# A fitted model's guesses for materials that may not exist

When the Sn (100)/IrO$_{2}$ (100) (rutile structure) interface is calculated with ML-r2SCAN+rVV10, the vertical distance across the interface is 1.52 Å.
We ran ML-DFT (r2SCAN) on orthorhombic Ni$_{2}$CuCo$_{2}$Fe$_{12}$Zr$_{3}$ (Fmm2) and found that its specific heat at constant volume at 298 K is 0.367 kJ/(kg K).